crystal, space group, case, method, remark, transition level above valence band (+1/0) [eV]
ordered Zr0.5Ti0.5O2, P2/c, niobium on the zirconium site, ML-r²SCAN with HSE06 band edges, further charges may be stable, 3.51
ordered In0.5Ga0.5N, I-42d, gallium self-interstitial, ML-r²SCAN with HSE06 band edges, further charges may be stable, 1.48
ordered Sr0.5Ca0.5O, I4_1/amd, tellurium on the oxygen site, ML-HSE, further charges may be stable, 1.13
CuBiS2, Pnma, rhodium on the copper site, ML-r²SCAN+rVV10 with HSE06 band edges, further charges may be stable, 0.76
Zn2Ti2Mg6Lu2B4O21, P2_1/m, oxygen self-interstitial, ML-HSE, further charges may be stable, 0.87
CuZnGaO3, Cm, Ga on Zn's site, ML-r²SCAN with HSE06 band edges, further charges may be stable, 1.56
Ba3In2P4, C2/c, P vacancy, ML-r²SCAN+rVV10 with HSE06 band edges, further charges may be stable, 0.93
La2S3, C2/m, indium on the lanthanum site, ML-r²SCAN with HSE06 band edges, further charges may be stable, 0.42
PdBaTeSe6, P312, palladium-on-tellurium antisite, ML-r²SCAN with HSE06 band edges, further charges may be stable, 0.30
Sr5TeS5, P4_32_12, sulfur self-interstitial, ML-HSE, further charges may be stable, 0.26
ZrS3, P2_1/m, fluorine on the sulfur site, ML-HSE, further charges may be stable, 1.91
MgSrGe, Pnma, antimony on the strontium site, ML-r²SCAN with HSE06 band edges, further charges may be stable, 0.27
CrYN3, P2_1/m, hydrogen in an interstitial position, ML-DD-RSH-CAM, further charges may be stable, 1.41
Sn3Zn3Cu6Se4S8, Cm, phosphorus on the tin site, ML-r²SCAN with HSE06 band edges, further charges may be stable, 0.76
LiC2O2, C2/m, nitrogen on the oxygen site, ML-HSE, further charges may be stable, 0.92
Ga4CdAs4S, R3m, gallium-on-cadmium antisite, ML-HSE, further charges may be stable, 1.26